At the ML-r²SCAN+rVV10 with HSE06 band edges level, Fm-3m K2Se(111) on Pnma CaSnO3(010) shows a valence offset (film less substrate) of 1.42 eV. According to ML-r²SCAN with HSE06 band edges, a Se atom occupying a P lattice site (Se_P) in tetragonal CdP2 (#96) (remark: further charges may be stable) has a transition level above valence band (+1/0) of 1.57 eV.